U4Co4ScAl (P4/m) by ML-DFT (r2SCAN) → magnitude of the spin polarisation P at the Fermi energy 9 %